formula & symmetry & functional & result \\
\hline
La2Ti3O9 & Pmmm & ML-DFT-r2SCAN & effective mass of holes 2.40 m₀ \\
Co(ClO3)2 & Pa-3 & ML-r2SCAN+U & effective mass of holes 10.8 m₀ \\
C8H12CdCl2Nb6O6 & P-1 & ML-r2SCAN+rVV10 & effective mass of holes 6.0 m₀ \\
CaLaCrTiO6 & P21 & ML-r2SCAN+U & effective mass of holes 5.8 m₀ \\
F13H10Br2N2O & C2/c & ML-r2SCAN+rVV10 & effective mass of holes 24.0 m₀ \\
K2YInTe4S12 & P312 & ML-DFT-r2SCAN & effective mass of holes 1.88 m₀ \\
N18H6S3 & P21 & ML-r2SCAN+rVV10 & effective mass of holes 7.8 m₀ \\
BaLaCuSe3 & Cmcm & ML-r2SCAN+rVV10 & effective mass of holes 1.26 m₀ \\
Tl3Hg2Nb3O14 & R-3m & ML-DFT-r2SCAN & effective mass of holes 2.39 m₀ \\
β-NaCaAlF6 & - & ML-DFT-r2SCAN & effective mass of holes 30.7 m₀ \\
Cs2WSe2S2 & Pnma & ML-DFT-r2SCAN & effective mass of holes 1.94 m₀ \\
CrTi2O4 & Pma2 & ML-r2SCAN+U & effective mass of holes 6.2 m₀ \\
MgCr2O2(AsO4)2 & P-1 & ML-r2SCAN+U & effective mass of holes 2.58 m₀ \\
GeC & P42/mnm & ML-r2SCAN, averaged at 300 K, over all directions & average hole effective mass 0.70 m₀ \\
RaMn2Ti2O7 & R3m & ML-r2SCAN+U & effective mass of holes 8.3 m₀ \\
Tl2Cd3Cl8 & C2/m & ML-r2SCAN+rVV10 & effective mass of holes 1.75 m₀ \\